| Crystal | Space group | System | Functional | Remark | Result |
|---|---|---|---|---|---|
| non-crystalline Si–Ta–Sc–O–N (22.2 at.% Si, 10.4 at.% Ta, 3.2 at.% Sc, 42.4 at.% O and 21.8 at.% N) | - | - | ML-DFT (r2SCAN) | a learned potential made the glass | energy of formation -2.2 eV per atom |
| GaTiIr2 | I4/mmm | (110) slab | ML-DFT (r2SCAN) | - | workfunction 4.3 eV |